Estimated by a model fitted to DFT

compound  symmetry  system  method  remark  result
sapphire (Al₂O₃)  -  interstitial C atom next to Al-site C  ML-predicted HSE06 hybrid DFT  shallow levels aren't counted  (+2/+1) level relative to the valence band maximum 2.67 eV
diamond cubic Si  Fd-3m  Au on Si's site next to interstitial Ni  ML-predicted HSE06 hybrid DFT  -  binding energy Eb (energy released on pairing) for EF at the CBM 0.71 eV
tetragonal SrTiO₃  I4/mcm  Ti-site K next to O-site I  ML-estimated HSE06 hybrid DFT  -  binding energy Eb (energy released on pairing) for I(O)[+1] + K(Ti)[−3] → (I(O)-K(Ti))[−2] 0.53 eV
zinc-blende GaAs  F-43m  interstitial vanadium diffusion, neutral  ML-estimated r2SCAN meta-GGA  -  migration barrier 1.11 eV
anatase TiO₂  I4₁/amd  O-site N next to Ti-site Be  surrogate HSE06 hybrid DFT  -  binding energy Eb (energy released on pairing) for Fermi level at the host's own trapped hole's level 1.7 eV
monoclinic HfO₂  P2₁/c  Ruᵢ migration, +2 charge state  ML-r2SCAN meta-GGA  -  migration barrier 3.8 eV
c-BN  -  interstitial K atom next to B-site Fe  ML-estimated HSE06 hybrid DFT  -  binding energy Eb (energy released on pairing) for EF at the CBM 1.54 eV
low quartz (SiO₂)  -  interstitial Fe atom next to an interstitial Cu atom  ML-estimated HSE06 hybrid DFT  -  binding energy Eb (energy released on pairing) for EF at the VBM -2.57 eV
sinoite (Si₂N₂O)  -  interstitial Cl atom next to an interstitial C atom  ML-HSE06 hybrid DFT  -  binding energy Eb (energy released on pairing) for Cᵢ[+1] + Clᵢ[0] → (Cᵢ-Clᵢ)[+1] 2.01 eV
2H-MoS2  P63/mmc  F on S's site next to interstitial Na  estimated HSE06 hybrid DFT  -  binding energy Eb (energy released on pairing) for F(S)[0] + Naᵢ[+1] → (F(S)-Naᵢ)[+1] 0.1 eV
2H-WS2  P63/mmc  Hf on W's site next to In on W's site  ML-predicted HSE06 hybrid DFT  -  binding energy Eb (energy released on pairing) for neutral defects 0.13 eV
3C-SiC  F-43m  interstitial vanadium atom next to Si-site Ge  ML-HSE06 hybrid DFT  -  binding energy Eb (energy released on pairing) for Ge(Si)[0] + vanadiumᵢ[+2] → (Ge(Si)-vanadiumᵢ)[+2] 0.01 eV